Values estimated by a neural network for possibly hypothetical materials (not calculations)

1. ScAl3C3 (10-14)/Te2SO7 (010) interface: ML-r2SCAN+rVV10 with HSE06 band edges valence band offset (ScAl3C3 relative to Te2SO7) 3.31 eV
2. I41/a ZrGeO4(001) on Fm-3m MgO(100): ML-r2SCAN+rVV10 with HSE06 band edges valence band offset (ZrGeO4 relative to MgO) -1.37 eV
3. InNbO4 (010)/Cu2CdSiS4 (110) interface: ML-r2SCAN+rVV10 with HSE06 band edges valence band offset (InNbO4 relative to Cu2CdSiS4) -2.34 eV
4. Ca3SnO (110)/Ag2O (100) interface: ML-r2SCAN+rVV10 with HSE06 band edges valence band offset (Ca3SnO relative to Ag2O) 1.57 eV
5. LaNbO4 (010)/Ag2BaS2 (0001) interface: ML-r2SCAN+rVV10 with HSE06 band edges valence band offset (LaNbO4 relative to Ag2BaS2) -2.54 eV
6. Fm-3m NaI(100) on F-43m InAs(110), fit 2: ML-r2SCAN+rVV10 with HSE06 band edges valence band offset (NaI relative to InAs) -1.51 eV
7. cubic CdS (110)/GeS (001) interface, lattice match 2: ML-r2SCAN+rVV10 with HSE06 band edges valence band offset (CdS relative to GeS) -1.24 eV
8. MgGeO3 (110)/trigonal SiO2 (10-11) interface, lattice match 3: ML-r2SCAN+rVV10 with HSE06 band edges valence band offset (MgGeO3 relative to SiO2) 0.85 eV
9. Ag2BaS2 (10-11)/Ga2Te5 (121) interface: ML-r2SCAN+rVV10 with HSE06 band edges valence band offset (Ag2BaS2 relative to Ga2Te5) -0.08 eV
10. P31c Si3N4(10-10) on Pm-3m BaSnO3(100): ML-r2SCAN+rVV10 with HSE06 band edges valence band offset (Si3N4 relative to BaSnO3) 1.41 eV
11. Ca3GeO (121)/RuAs2 (101) interface: ML-r2SCAN+rVV10 with HSE06 band edges valence band offset (Ca3GeO relative to RuAs2) 0.61 eV
12. P63/mmc BN(0001) on R-3c GaF3(10-14): ML-r2SCAN+rVV10 with HSE06 band edges valence band offset (BN relative to GaF3) 5.83 eV
13. Li3As (0001)/SiGe (110) interface: ML-r2SCAN+rVV10 with HSE06 band edges valence band offset (Li3As relative to SiGe) -0.47 eV
14. MgCN2 (01-12)/ZnTe (111)B interface: ML-r2SCAN+rVV10 with HSE06 band edges valence band offset (MgCN2 relative to ZnTe) -1.82 eV
15. BaMg2Bi2 (0001)/Zn2SnO4 (001) [spinel (100)] interface: ML-r2SCAN+rVV10 with HSE06 band edges valence band offset (BaMg2Bi2 relative to Zn2SnO4) 3.16 eV
16. KBiS2 (10-11)/trigonal La2O3 (0001) interface: ML-r2SCAN+rVV10 with HSE06 band edges valence band offset (KBiS2 relative to La2O3) 1.08 eV
17. Pnma LaBO3(100) on C2/c BiO2(100): ML-r2SCAN+rVV10 with HSE06 band edges valence band offset (LaBO3 relative to BiO2) -0.19 eV
18. F-43m SiC(110) on Cmc21 SrBi2Ta2O9(100): ML-r2SCAN+rVV10 with HSE06 band edges valence band offset (SiC relative to SrBi2Ta2O9) 1.50 eV
19. AuBr (001)/RbDyO2 (0001) interface: ML-r2SCAN+rVV10 with HSE06 band edges (remark: 4f levels left out) valence band offset (AuBr relative to RbDyO2) -1.05 eV
20. OsP2 (001)/Al4C3 (0001) interface: ML-r2SCAN+rVV10 with HSE06 band edges valence band offset (OsP2 relative to Al4C3) 0.67 eV
21. ZnSnP2 (110)/Ba2TiO4 (10-1) interface: ML-r2SCAN+rVV10 with HSE06 band edges valence band offset (ZnSnP2 relative to Ba2TiO4) 2.86 eV
22. RbSmO2 (0001)/RuAs2 (010) interface, lattice match 2: ML-r2SCAN+rVV10 with HSE06 band edges (remark: 4f levels left out) valence band offset (RbSmO2 relative to RuAs2) 0.25 eV
23. BaBr2 (100)/hexagonal CdS (11-20) interface: ML-r2SCAN+rVV10 with HSE06 band edges valence band offset (BaBr2 relative to CdS) -0.90 eV
24. cubic ZnS (100)/Sr3Sn2O7 (100) interface: ML-r2SCAN+rVV10 with HSE06 band edges valence band offset (ZnS relative to Sr3Sn2O7) 1.33 eV
25. P212121 KAs(001) on P212121 BaSiO3(001): ML-r2SCAN+rVV10 with HSE06 band edges valence band offset (KAs relative to BaSiO3) 4.09 eV
26. rhombohedral Ga2O3 (0001)/BaCl2 (001) interface: ML-r2SCAN+rVV10 with HSE06 band edges valence band offset (Ga2O3 relative to BaCl2) -0.21 eV
27. Ibam Ba2ZnAs2(110) on Ia-3 Sc2O3(100): ML-r2SCAN+rVV10 with HSE06 band edges valence band offset (Ba2ZnAs2 relative to Sc2O3) 3.88 eV
28. YBO3 (100)/Bi12SiO20 (110) interface: ML-r2SCAN+rVV10 with HSE06 band edges valence band offset (YBO3 relative to Bi12SiO20) -0.82 eV
29. Pnma BaI2(001) on R-3m Sr3V2O8(0001): ML-r2SCAN+rVV10 with HSE06 band edges valence band offset (BaI2 relative to Sr3V2O8) 1.51 eV
30. Pnma GeSe(100) on F-43m GaAs(100), fit 2: ML-r2SCAN+rVV10 with HSE06 band edges valence band offset (GeSe relative to GaAs) -0.40 eV
31. As2Te3 (100)/SiO2 (101) (P41212) interface: ML-r2SCAN+rVV10 with HSE06 band edges valence band offset (As2Te3 relative to SiO2) 3.97 eV
32. R-3m BaSiF6(10-10) on Pca21 HfO2(100): ML-r2SCAN+rVV10 with HSE06 band edges valence band offset (BaSiF6 relative to HfO2) -2.55 eV